Estimates, from a fitted model

For each compound: ML-estimated bandgap [eV]; ML-estimated Debye characteristic temperature [kelvins]; ML-estimated shear modulus [GPa]; ML-estimated coefficient of thermal conductivity [W/m·K]; ML-estimated atomic volume Ω [Å³]
Sm4InSbO9 | 3.7 366 53 1.2 14.87
Ge0.44TePb0.56 | 0.50 152 14 0.67 31.2
TlSbMnS3 | 1.6 181 14 0.72 24.6
Cu2In2GeSe6 | 1.3 214 21 1.6 24.3
Pb1.9Sr0.1TeO4F2 | 3.4 224 25 1.0 15.05
Be₀.₃₈Zn₀.₆₂O | 4.6 571 70 16 9.85
tristrontium diantimonide | 1.2 198 19 1.3 36.7
TiV₂SrO₈ | 2.4 425 39 2.6 14.07
erbium trihydride | 2.6 424 56 6.7 9.24
SnCu₂PbSe₄ | 1.0 189 18 1.1 25.0
SbSeF | 2.0 180 14 1.6 22.5
Mg₃Na₂Se₄ | 3.5 264 18 1.9 24.4
BeTe₀.₂₅S₀.₇₅ | 3.4 517 57 24 16.31
Zr₀.₃Ti₀.₇S₃ | 1.2 322 27 3.0 19.02
Na₁.₉₆Ag₀.₀₄Ga₂GeS₆ | 3.3 250 13 1.3 23.3
BaYb₀.₆₆Lu₁.₃₄O₄ | 4.2 360 66 2.6 14.88
La₃InGe₀.₅Se₀.₈S₆.₂ | 2.5 267 27 0.8 24.3
Tl₄Ba₃S₉ | 2.0 163 14 0.67 28.3
SnZrO₃ | 2.7 297 27 6.2 16.88
Sc₀.₁₄Y₁.₈₆S₃ | 2.6 331 33 2.1 23.1
MnSb₁.₅As₀.₅Se₄ | 0.79 172 13 1.1 25.5
trichloramine | 3.7 160 4.4 1.6 25.0
KGeCoS₄ | 2.0 232 13 1.8 24.0
Ag₁.₉₅Cu₀.₀₅In₂SnSe₆ | 1.2 170 15 0.67 26.8